Output of a DFT surrogate (not first-principles results):

When the interface of In₀.₇₅Ga₀.₂₅As₀.₈₇₅Sb₀.₁₂₅ with In₀.₄₃₇₅Al₀.₅₆₂₅As on a (001) GaAs substrate is calculated with ML-HSE06 + spin-orbit coupling (remark: this method failed a lab check), the conduction band lineup (In₀.₄₃₇₅Al₀.₅₆₂₅As measured from In₀.₇₅Ga₀.₂₅As₀.₈₇₅Sb₀.₁₂₅) is 0.73 eV.
We ran ML-HSE06 + spin-orbit coupling on the interface of In₀.₆₈₇₅Al₀.₃₁₂₅As₀.₁₈₇₅P₀.₈₁₂₅ with Zn₀.₅₆₂₅Cd₀.₄₃₇₅Se on a (001) InP substrate (remark: this method failed a lab check) and found that its conduction band lineup (Zn₀.₅₆₂₅Cd₀.₄₃₇₅Se measured from In₀.₆₈₇₅Al₀.₃₁₂₅As₀.₁₈₇₅P₀.₈₁₂₅) is -0.35 eV.
We ran ML-HSE06 + spin-orbit coupling on the interface of In₀.₅₆₂₅Ga₀.₄₃₇₅As₀.₀₆₂₅Sb₀.₉₃₇₅ with In₀.₀₆₂₅Ga₀.₉₃₇₅Sb on a (001) InAs substrate (remark: this method failed a lab check) and found that its conduction band lineup (In₀.₀₆₂₅Ga₀.₉₃₇₅Sb measured from In₀.₅₆₂₅Ga₀.₄₃₇₅As₀.₀₆₂₅Sb₀.₉₃₇₅) is 0.16 eV.
When InAs/In0.3125Al0.6875As0.25P0.75 on In0.375Al0.625As(001) is calculated with ML-HSE06 + spin-orbit coupling (remark: this method failed a lab check), the conduction band lineup (In₀.₃₁₂₅Al₀.₆₈₇₅As₀.₂₅P₀.₇₅ measured from InAs) is 0.74 eV.
When the interface of In₀.₈₁₂₅Ga₀.₁₈₇₅As₀.₇₅Sb₀.₂₅ with Al₀.₈₁₂₅Ga₀.₁₈₇₅Sb on a (001) InAs substrate is calculated with ML-HSE06 + spin-orbit coupling (remark: this method failed a lab check), the conduction band lineup (Al₀.₈₁₂₅Ga₀.₁₈₇₅Sb measured from In₀.₈₁₂₅Ga₀.₁₈₇₅As₀.₇₅Sb₀.₂₅) is 1.26 eV.
We ran ML-HSE06 + spin-orbit coupling on the interface of MgS₀.₄₃₇₅Se₀.₅₆₂₅ with GaAs on a (001) ZnSe substrate (remark: this method failed a lab check) and found that its conduction band lineup (GaAs measured from MgS₀.₄₃₇₅Se₀.₅₆₂₅) is -0.43 eV.
We ran ML-HSE06 + spin-orbit coupling on the interface of In₀.₁₈₇₅Al₀.₇₅Ga₀.₀₆₂₅As with GaAs₀.₆₈₇₅P₀.₃₁₂₅ on a (001) Si₀.₇₅Ge₀.₂₅ substrate (remark: this method failed a lab check) and found that its conduction band lineup (GaAs₀.₆₈₇₅P₀.₃₁₂₅ measured from In₀.₁₈₇₅Al₀.₇₅Ga₀.₀₆₂₅As) is 0.19 eV.
We ran ML-HSE06 + spin-orbit coupling on Zn0.5625Mg0.4375S0.8125Se0.1875/ZnSe on Zn0.3125Mg0.6875S(001) (remark: this method failed a lab check) and found that its conduction band lineup (ZnSe measured from Zn₀.₅₆₂₅Mg₀.₄₃₇₅S₀.₈₁₂₅Se₀.₁₈₇₅) is -0.23 eV.